Surrogate-model predictions

Compound  Symmetry  Case  Functional  Migration barrier [eV]
hexagonal lanthanum oxide  -  diffusion of interstitial zirconium, q = +4  ML-predicted r²SCAN  1.83
tetragonal zirconia  -  diffusion of interstitial potassium, q = +1  surrogate r²SCAN  1.7
fcc silver  -  vacancy-mediated oxygen diffusion on the silver sublattice  ML-r²SCAN  0.51
zinc-blende cadmium telluride  -  diffusion of interstitial yttrium, q = +3  ML-r²SCAN  1.07
zinc-blende gallium antimonide  -  vacancy-mediated silicon diffusion on the gallium sublattice, q = +2  ML-HSE06  2
Y3Al5O12  Ia-3d  S migration by the vacancy mechanism, garnet, on O's site, paired with a vacancy of O, charge 0  ML-predicted HSE06  3.93
zinc-blende gallium arsenide  -  diffusion of interstitial hafnium, q = +4  ML-predicted r²SCAN  2.31
β-silicon nitride  -  diffusion of interstitial cadmium, q = 0  surrogate HSE06  0.08